Machine-learning estimates, not calculations

NbP (001) (I4$_{1}$md) on top of YH$_{2}$ (111) (Fm-3m) by estimated r2SCAN+rVV10 => work of separation 2.91 J/m²
Nb$_{3}$Ge (100) (Pm-3n) on top of BiVO$_{4}$ (010) (C2/c) by estimated r2SCAN+rVV10 (remark: this method failed a lab check: work of separation) => work of separation 2.74 J/m²
SnSe (100) (Pnma) on top of ZrO$_{2}$ (001) (P4$_{2}$/nmc) by estimated r2SCAN+rVV10 => work of separation 0.35 J/m²
Cs$_{2}$Se$_{3}$ (010) (Cmc2$_{1}$) on top of KI (100) (Fm-3m) by estimated r2SCAN+rVV10 => work of separation 0.19 J/m²
Ru (10-11) (P6$_{3}$/mmc) on top of NbTe$_{4}$ (110) (P4/mcc) by estimated r2SCAN+rVV10 => work of separation 2.36 J/m²
Ru (0001)/MoN (10−11) interface by estimated r2SCAN+rVV10 (remark: this method has passed no lab check, and failed one on pairs that react) => work of separation 4.05 J/m²
Pbca PdS2(001) on I41/amd TiO2(112) by estimated r2SCAN+rVV10 => work of separation 0.5 J/m²
TiN (100) (Fm-3m) on top of YbIn (100) (Pm-3m) by estimated r2SCAN+rVV10 => work of separation 1.31 J/m²
TiGa$_{3}$ (101) (I4/mmm) on top of YAg (110) (Pm-3m) by estimated r2SCAN+rVV10 => work of separation 2.6 J/m²
Tl (0001)/TiO2-terminated BaTiO$_{3}$ (001) interface by estimated r2SCAN+rVV10 (remark: this method failed a lab check: a work of adhesion's change between two substrates) => work of separation 0.72 J/m²
NiAl (110)/brookite-type TiO$_{2}$ (001) interface by estimated r2SCAN+rVV10 (remark: this method failed a lab check: a work of adhesion's change between two substrates) => work of separation 1.29 J/m²
SiSe$_{2}$ (010) (Ibam) on top of GeTe (11-20) (R3m) by estimated r2SCAN+rVV10 => work of separation 0.24 J/m²
Cr$_{3}$Si (100) (Pm-3n) on top of AuSn (10-11) (P6$_{3}$/mmc) by estimated r2SCAN+rVV10 => work of separation 2.9 J/m²
Pnma CaTiO3(100) on I4/mmm Ba3In2O6(001) by estimated r2SCAN+rVV10 => work of separation 0.81 J/m²
Pd$_{3}$S (001) (Cmcm) on top of MoTe$_{2}$ (001) (P2$_{1}$/m) by estimated r2SCAN+rVV10 => work of separation 1.28 J/m²
TiW (110) (Fd-3m) [bcc (110)] on top of TiRe (100) (Pm-3m) by estimated r2SCAN+rVV10 => work of separation 5.59 J/m²
FeRh (110) (Pm-3m) on top of B$_{6}$P (10-11) (R-3m) by estimated r2SCAN+rVV10 (remark: this method failed a lab check: work of separation) => work of separation 4.38 J/m²
LaTe (100) (Fm-3m) on top of PbCl$_{2}$ (001) (Pnma) by estimated r2SCAN+rVV10 (remark: this method failed a lab check: work of separation) => work of separation 0.58 J/m²
NdPO$_{4}$ (010) (P2$_{1}$/c) on top of Ga$_{2}$Se$_{3}$ (010) (Cc) by estimated r2SCAN+rVV10 => work of separation 0.48 J/m²
Fe$_{3}$Al (110) (Fm-3m) on top of ScPt (110) (Pm-3m) by estimated r2SCAN+rVV10 => work of separation 3.16 J/m²
Nb (110) (Im-3m) on top of Yb$_{3}$Si$_{5}$ (10-11) (P-62m) by estimated r2SCAN+rVV10 => work of separation 3.1 J/m²
Fm-3m Pt(110) on Fm-3m SrO(100) by estimated r2SCAN+rVV10 (remark: this method failed a lab check: work of separation) => work of separation 1.39 J/m²
Ta$_{2}$B (001) (I4/mcm) on top of KZnF$_{3}$ (100) (Pm-3m) by estimated r2SCAN+rVV10 (remark: this method failed a lab check: work of separation) => work of separation 2.04 J/m²
Fm-3m Pd(100) on Im-3m Cr(111) by estimated r2SCAN+rVV10 => work of separation 4.6 J/m²
YZn (100) (Pm-3m) on top of InF$_{3}$ (11-20) (R-3c) by estimated r2SCAN+rVV10 (remark: this method failed a lab check: work of separation) => work of separation 3.66 J/m²
MnSb (10-11) (P6$_{3}$/mmc) on top of Ti$_{2}$N (110) (P4$_{2}$/mnm) by estimated r2SCAN+rVV10 => work of separation 3.33 J/m²
Ca$_{4}$As$_{2}$O (001) (I4/mmm) on top of BaAu$_{2}$P$_{4}$ (001) (Fddd) by estimated r2SCAN+rVV10 => work of separation 1.01 J/m²
Li (110) (Im-3m) on top of NiB (010) (Cmcm) by estimated r2SCAN+rVV10 => work of separation 2.4 J/m²
YI$_{3}$ (0001) (R-3) on top of Fe$_{2}$O$_{3}$ (0001) (R-3c) by estimated r2SCAN+rVV10 => work of separation 0.31 J/m²
Pm-3m HfRu(111) on Fm-3m ZrN(100) by estimated r2SCAN+rVV10 => work of separation 3.09 J/m²
V$_{3}$Sb (100) (Pm-3n) on top of Ge (111) (Fd-3m) by estimated r2SCAN+rVV10 (remark: this method failed a lab check: work of separation) => work of separation 2.82 J/m²
Mo$_{5}$Si$_{3}$ (110) (I4/mcm) on top of Co (110) (Fm-3m) by estimated r2SCAN+rVV10 => work of separation 4.87 J/m²